Estimated by a model fitted to DFT

1. VNi3 (112) deposited on PtO2 (100): ML-r2SCAN+rVV10 (remark: this method failed a lab check: work of separation) separation work 4.2 J/m^2
2. Cmcm Hf3AlN(001) on Cmcm ZrSi(001): ML-r2SCAN+rVV10 separation work 2.8 J/m^2
3. Pm-3m Ni3Si(100) on R-3m BaSiF6(11-20): ML-r2SCAN+rVV10 (remark: this method failed a lab check: work of separation) separation work 0.5 J/m^2
4. TiN (100) deposited on Xe (110): ML-r2SCAN+rVV10 (remark: this method failed a lab check: work of separation) separation work 0.2 J/m^2